Estimates for ideal, clean interfaces

Q: What does surrogate r²SCAN+rVV10 give for I4/mmm Y2BiO2(103) on I4/mcm W2B(101)?
A: The work of separation per unit area is 2.28 J/m^2.

Q: What does surrogate r²SCAN+rVV10 give for the R-3c LaCuO3(01-12)/Pm-3m Pd3Sn(100) interface?
A: The work of separation per unit area is 2.85 J/m^2.

Task: estimate the surrogate r²SCAN+rVV10 result for the Cmcm Ta3N5(001)/R-3m RbTmO2(10-14) interface.
Answer: work of separation per unit area 1.34 J/m^2

Q: What does surrogate r²SCAN+rVV10 give for the Fm-3m La(100)/Pm-3m YMg(110) interface?
A: The work of separation per unit area is 1.67 J/m^2.